Surrogate-model predictions:

At the ML-r2SCAN+rVV10 level, BaSrMgP2 (No. 36) shows a m_e* of 0.41 m_0.

At the ML-r2SCAN+rVV10 level, LaVTe2O8 (No. 14) shows a m_e* of 5.4 m_0.

According to ML-DFT-r2SCAN, ordered W0.5Mo0.5O3 (No. 155) has a m_e* of 0.84 m_0.

According to ML-DFT-r2SCAN, Hf2ThSi2Te5S5 (No. 87) has a m_e* of 0.78 m_0.

According to ML-r2SCAN+rVV10, AgAl5Te8 (No. 5) has a m_e* of 0.36 m_0.

According to ML-r2SCAN+rVV10, Bi5O7Cl (No. 64) has a m_e* of 0.73 m_0.

At the ML-HSE06 with spin-orbit coupling where it matters, over all directions level, MgGaSbS (Pmn21) shows a m_e* of 0.205 m_0.

According to ML-r2SCAN+rVV10, PbMg7Zn16S24 (Pm) has a m_e* of 0.37 m_0.